Estimates from a network trained on simulations for materials that may not exist (not calculations).

When a neutral O vacancy in Ge2HfO6 [C2/c] (in the oxygen-rich limit) is calculated with ML-DFT-r2SCAN, the unrelaxed formation energy E_f is 4.2 eV.

We ran ML-DFT-r2SCAN on a neutral Zr vacancy in ZrO2 [P4_12_12] (in the zirconium-rich limit) and found that its unrelaxed formation energy E_f is 19 eV.

When a neutral Sc vacancy in Sc5Sn3 [P63/mcm] (Sc-rich) is calculated with ML-DFT-r2SCAN, the unrelaxed formation energy E_f is 2.4 eV.

When a neutral Ca vacancy in CaFeN2 [I-42d] (in the calcium-rich limit) is calculated with ML-DFT-r2SCAN, the unrelaxed formation energy E_f is 5.0 eV.

We ran ML-r²SCAN+rVV10 on a neutral O vacancy in WMoO4 [P-6m2] (in the oxygen-rich limit) and found that its unrelaxed formation energy E_f is 5.1 eV.

When a neutral Ta vacancy in PbTa2(P2O7)3 [P2_1/c] (in the tantalum-rich limit) is calculated with ML-DFT-r2SCAN, the unrelaxed formation energy E_f is 20 eV.

When a neutral Ge vacancy in La2Al2Ge [Cmcm] (in the germanium-rich limit) is calculated with ML-DFT-r2SCAN, the unrelaxed formation energy E_f is 3.1 eV.

When a neutral Co vacancy in CoNiAl [Pnma] (Co-rich) is calculated with ML-DFT-r2SCAN, the unrelaxed formation energy E_f is 1.3 eV.

We ran ML-DFT-r2SCAN on a neutral O vacancy in AcAsO4 [I41/a] (O-rich) and found that its unrelaxed formation energy E_f is 3.8 eV.

When a neutral Pd vacancy in Ni8PdS8 [Fm-3m] (in the palladium-rich limit) is calculated with ML-DFT-r2SCAN, the unrelaxed formation energy E_f is 1.4 eV.

We ran ML-DFT-r2SCAN on a neutral Zn vacancy in GaZn2Co [P4/mmm] (in the zinc-rich limit) and found that its unrelaxed formation energy E_f is 0.8 eV.

When a neutral Co vacancy in Co5Ge3 [P6_3/mcm] (in the cobalt-rich limit) is calculated with ML-DFT-r2SCAN, the unrelaxed formation energy E_f is 0.5 eV.

We ran ML-DFT-r2SCAN on the neutral vacancy in Pt [P6/mmm] (in the platinum-rich limit) and found that its unrelaxed formation energy E_f is 1.1 eV.

We ran ML-DFT-r2SCAN on a neutral Sr vacancy in SrAgZr3 [I4mm] (in the strontium-rich limit) and found that its unrelaxed formation energy E_f is 2.4 eV.

When a neutral B vacancy in LaFe2B2N [I4/mmm] (B-rich) is calculated with ML-DFT-r2SCAN, the unrelaxed formation energy E_f is 2.5 eV.

We ran ML-r²SCAN+rVV10 on a neutral S vacancy in HgInPS [R3m] (S-rich) and found that its unrelaxed formation energy E_f is 2.8 eV.

When a neutral Ag vacancy in VAg6Rh [P4/mmm] (in the silver-rich limit) is calculated with ML-DFT-r2SCAN, the unrelaxed formation energy E_f is 0.9 eV.

We ran ML-DFT-r2SCAN on a neutral Sc vacancy in Sc5OS5 [C2/m] (in the scandium-rich limit) and found that its unrelaxed formation energy E_f is 1.8 eV.

When a neutral N vacancy in NOCl2 [C2] (N-rich) is calculated with ML-r²SCAN+rVV10, the unrelaxed formation energy E_f is 3.8 eV.

We ran ML-DFT-r2SCAN on a neutral O vacancy in SrAcScO4 [I4mm] (in the oxygen-rich limit) and found that its unrelaxed formation energy E_f is 7 eV.

When a neutral O vacancy in MgMoO4 [P-1] (in the oxygen-rich limit) is calculated with ML-DFT-r2SCAN, the unrelaxed formation energy E_f is 5 eV.

We ran ML-DFT-r2SCAN on a neutral Ga vacancy in Ni3PtGa4 [P2_1/m] (in the gallium-rich limit) and found that its unrelaxed formation energy E_f is 2.0 eV.

When a neutral Si vacancy in Ho3Si2Ga9 [Immm] (Si-rich) is calculated with ML-DFT-r2SCAN, the unrelaxed formation energy E_f is 0.6 eV.

We ran ML-DFT-r2SCAN on a neutral Mn vacancy in La2MnN3 [C2/c] (in the manganese-rich limit) and found that its unrelaxed formation energy E_f is 4.7 eV.